Please note that all values here are machine-learned estimates of the indicated method's results, not actual calculations or measurements. Some random noise has been added.

For a single As atom replacing Si in the interfacial region of Pb (fcc)/SiGe(110) (remark: an idealized interface), the segregation energy (minimum dopant energy over interface sites minus its energy within the semiconductor) at the surrogate r2SCAN meta-GGA level of theory is -0.9 eV.
Applied to interstitial Co at the interface of TaPd$_{2}$ (relaxed from COD 1523675) on Ge(110) (remark: an idealized interface), surrogate r2SCAN meta-GGA gives the interfacial segregation energy (energy at the preferred interface site, taking the semiconductor interior as zero) as about -2.5 eV.
Within surrogate HSE06 hybrid DFT, the E$_{b}$ for neutral defects (> 0 is attractive) for the La$_{\mathrm{Si}}$–B$_{\mathrm{i}}$ pair in elemental silicon-I comes to 3.0 eV.
Within surrogate r2SCAN meta-GGA, the relaxed work of separation (impurity left on the energetically preferred surface) for LaB$_{6}$(111) covered first with 10.9 atoms/nm² of N and then with Mg(0001) (remark: not checked against measurements) comes to 2.0 J/m^2.
Density functional theory with surrogate HSE06 hybrid DFT puts the neutral-pair binding energy for the Ag-on-Mo substitution next to the Nb adatom in 1L-MoS$_{2}$ at 6.1 eV.
When B-ended HfB$_{2}$(0001) covered first with N impurities at 9.8e14 cm⁻² and then with Sb(0001) (remark: this method has passed no lab check, and failed one on pairs that react) is treated with surrogate r2SCAN+rVV10, the work of separation is 0.4 J/m^2.
